Formula & Space group & Functional & High-frequency polarizability α$_{∞}$ [Å³ per formula unit] \\
\hline
B$_{2}$CO$_{9}$PtSr$_{2}$ & R$\bar{3}$ & ML-DFT-HSE06 & 18.5 \\
Ba$_{2}$CuF$_{2}$S$_{2}$ & I4/mmm & ML-DFT-HSE06 & 19.6 \\
CaAs2O4 & Pbcm & ML-DFT-HSE06 & 11.2 \\
N2TeC2 & C2/m & ML-DFT-HSE06 & 12.7 \\
AsCs$_{3}$O$_{4}$ & Pnma & ML-DFT-r2SCAN & 16.7 \\
rubidium potassium terbium chloride (Rb$_{2}$KTbCl$_{6}$) & Fm$\bar{3}$m & ML-DFT-HSE06 & 24.5 \\
YLuOSe2 & Pnma & ML-r2SCAN and PBEsol+U & 17.5 \\
AgF$_{19}$Fe$_{13}$H$_{3}$O$_{3}$ & P$\bar{1}$ & ML-r2SCAN and HSE06 & 33.0 \\
strontium manganese fluoride (SrMnF$_{4}$) & Cmc2$_{1}$ & ML-DFT-HSE06 & 5.93 \\
Ca3Al2S6N8O6 & C2/m & ML-DFT-HSE06 & 41.0 \\
Ba2MgSbAs & Cmc21 & ML-DFT-HSE06 & 29.5 \\
SrMn2(VO4)2 & P-1 & ML-DFT-HSE06 & 19.9 \\
Tl3PS4 & I-43m & ML-r2SCAN and r2SCAN+rVV10 & 35.0 \\
C4H6N2O & Fdd2 & ML-DFT-HSE06 & 9.8 \\
neodymium copper oxide (NdCuO$_{2}$) & P6$_{3}$/mmc & ML-DFT-PBEsol & 9.5 \\
BaMg$_{2}$O$_{7}$Si$_{2}$ & Cmcm & ML-DFT-r2SCAN & 14.3 \\
BaNi$_{2}$O$_{8}$P$_{2}$ & P$\bar{3}$ & ML-r2SCAN+U and HSE06 & 16.1 \\
lead lanthanum sulfide (PbLa$_{2}$S$_{4}$) & Pnma & ML-DFT-r2SCAN & 30.2 \\
rubidium beryllium chloride (RbBeCl$_{3}$) & Amm2 & ML-DFT-HSE06 & 10.4 \\
BiCsO$_{4}$SbTl & Ia$\bar{3}$ & ML-r2SCAN and r2SCAN+rVV10 & 22.9 \\
BaGd$_{4}$O$_{13}$Si$_{3}$ & P6$_{3}$ & ML-DFT-r2SCAN & 29.8 \\
GaO$_{5}$PZn & Cc & ML-r2SCAN+U and HSE06 & 8.6 \\
GeOS & P2$_{1}$/c & ML-DFT-HSE06 & 6.35 \\
O$_{12}$Rh$_{2}$Se$_{3}$ & R$\bar{3}$ & ML-DFT-r2SCAN & 30.0 \\
Ge5Se4S & Cc & ML-DFT-r2SCAN & 47.8 \\
F$_{14}$O$_{3}$Sr$_{4}$Ti$_{3}$ & P$\bar{1}$ & ML-DFT-HSE06 & 26.6 \\
zinc indium oxide (Zn$_{2}$In$_{2}$O$_{5}$) & P6$_{3}$/mmc & ML-DFT-r2SCAN & 14.3 \\
AlLaO$_{6}$SiY & P2$_{1}$/c & ML-r2SCAN+U and HSE06 & 14.4 \\
lanthanum titanium sulfide (LaTiS$_{3}$) & Pnma & ML-DFT-HSE06 & 17.8 \\
Ca3AlAs3 & P63/m & ML-DFT-HSE06 & 31.0 \\
Ti$_{2}$ZnCdO$_{6}$ & C2/c, No. 15 & ML-DFT-HSE06 & 15.1 \\
AsLaO$_{6}$Pt & P312 & ML-DFT-HSE06 & 14.5 \\